Estimates for ideal, clean interfaces

At the ML-predicted r²SCAN+rVV10 level, P63/mmc Ti(10-11) on I-42d AgGaSe2(110) (remark: this method failed a lab check: work of separation) shows an interfacial work of separation of 2.88 J m⁻².